Surrogate-model predictions

A pair made of boron-site titanium and an interstitial cobalt atom (Ti_B–Co_i) in h-boron nitride in P63/mmc was studied in surrogate HSE06 (remark: shallow levels aren't counted), where its charge-state transition level (+/0) referenced to the VBM equals 3.2 eV.
Within surrogate HSE06, a pair made of oxygen-site fluorine and zirconium-site iron (F_O–Fe_Zr) in monoclinic zirconium oxide (remark: shallow levels aren't counted) is found to have a charge-state transition level (0/−) referenced to the VBM of 3.04 eV.
Within surrogate r2SCAN, migration of the titanium interstitial in zinc blende ZnS in F-43m (+2 charge state) is found to have a migration barrier of 1.12 eV.
Within surrogate HSE06, N on O's site next to interstitial Cu in alpha-SnO in P4/nmm is found to have a binding energy for (N_O–Cu_i)^{×} from N_O′ + Cu_i^{•} (energy cost of separating the pair) of 0.55 eV.
Within ML-estimated HSE06, a pair made of sulfur-site nitrogen and a sulfur vacancy (N_S–V_S) in 2H-molybdenum(IV) sulfide is found to have a binding energy for (N_S–V_S)′ from N_S′ + V_S^{×} (energy cost of separating the pair) of 0.17 eV.
Within ML-HSE06, Cl on Se's site next to Sc on W's site in 2H-WSe2 in P63/mmc is found to have a binding energy for n-type limit, EF = Ec (energy cost of separating the pair) of 1.33 eV.
Within ML-predicted HSE06, a pair made of silicon-site cadmium and hafnium-site lanthanum (Cd_Si–La_Hf) in zircon-type hafnium orthosilicate (remark: shallow levels aren't counted) is found to have a charge-state transition level (2−/3−) referenced to the VBM of 2.28 eV.
A pair made of hafnium-site silver and oxygen-site arsenic (Ag_Hf–As_O) in monoclinic hafnium dioxide in P21/c was studied in surrogate HSE06, where its binding energy for (Ag_Hf–As_O)^{••••} from Ag_Hf′ + As_O^{•••••} (energy cost of separating the pair) equals 4.33 eV.
Within estimated HSE06, Nb on Mg's site next to Sr on Mg's site in MgO in Fm-3m is found to have a binding energy for (Nb_Mg–Sr_Mg)^{••} from Nb_Mg^{••} + Sr_Mg^{×} (energy cost of separating the pair) of 0.06 eV.
Within estimated r2SCAN, migration of the bromine interstitial in zinc blende cadmium telluride in F-43m (-1 charge state) is found to have a migration barrier of 0.81 eV.
Within estimated HSE06, a pair made of bromine at a substitutional site and an interstitial fluorine atom (Br_Ge–F_i) in α-germanium is found to have a binding energy for neutral defects (energy cost of separating the pair) of 1.47 eV.
Within estimated HSE06, a pair made of silicon-site boron and silicon-site rhenium (B_Si–Re_Si) in beta-silicon nitride is found to have a binding energy for neutral defects (energy cost of separating the pair) of 2.91 eV.
A pair made of germanium at a substitutional site and palladium at a substitutional site (Ge_Si–Pd_Si) in diamond cubic silicon was studied in ML-estimated HSE06 (remark: shallow levels aren't counted), where its charge-state transition level (2+/+) under the CBM equals 1.12 eV.
A pair made of aluminum-site tin and aluminum-site tantalum (Sn_Al–Ta_Al) in wurtzite aluminum nitride in P63mc was studied in ML-estimated HSE06, where its binding energy for (Sn_Al–Ta_Al)′ from Sn_Al′ + Ta_Al^{×} (energy cost of separating the pair) equals 1.15 eV.
A pair made of gallium-site tungsten and an interstitial lithium atom (W_Ga–Li_i) in cubic gallium(III) arsenide was studied in ML-HSE06, where its binding energy for (W_Ga–Li_i)^{•••} from W_Ga^{••} + Li_i^{•} (energy cost of separating the pair) equals -0.54 eV.
Within surrogate HSE06, Ba on B's site next to Fe on B's site in cubic BAs in F-43m is found to have a binding energy for (Ba_B–Fe_B)^{•} from Ba_B^{×} + Fe_B^{•} (energy cost of separating the pair) of 0.55 eV.
Bi migration by the vacancy mechanism in SiC in F-43m (3C, on C's site, paired with a vacancy of C, charge +1) was studied in ML-r2SCAN, where its migration barrier equals 6.57 eV.
Within estimated r2SCAN, migration of the zirconium interstitial in α-quartz silicon dioxide in P3221 (+4 charge state) is found to have a migration barrier of 1.05 eV.
A pair made of silver at a substitutional site and beryllium at a substitutional site (Ag_C–Be_C) in carbon in Fd-3m was studied in surrogate HSE06, where its binding energy for (Ag_C–Be_C)′′′ from Ag_C′ + Be_C′′ (energy cost of separating the pair) equals 1.46 eV.
A pair made of indium-site boron and indium-site lithium (B_In–Li_In) in IGZO in P2/m (ordered alloy structure) was studied in surrogate HSE06, where its binding energy for EF = Ev + Eg/2 (energy cost of separating the pair) equals 0.19 eV.
Within estimated HSE06, interstitial Mn next to interstitial Ni in cubic Y2O3 in Ia-3 is found to have a binding energy for (Mn_i–Ni_i)′ from Mn_i′ + Ni_i^{×} (energy cost of separating the pair) of 0.51 eV.
Within ML-estimated HSE06, a pair made of nitrogen-site sulfur and a nitrogen vacancy (S_N–V_N) in wurtzite gallium(III) nitride is found to have a binding energy for (S_N–V_N)^{×} from S_N^{•} + V_N′ (energy cost of separating the pair) of 1.03 eV.
Within surrogate HSE06, Sc on In's site next to Si on In's site in bixbyite In2O3 in Ia-3 is found to have a binding energy for n-type limit, EF = Ec (energy cost of separating the pair) of 0.16 eV.
Be on La's site next to Ti on La's site in hexagonal La2O3 in P-3m1 was studied in ML-HSE06, where its binding energy for (Be_La–Ti_La)^{••} from Be_La^{•} + Ti_La^{•} (energy cost of separating the pair) equals 0.51 eV.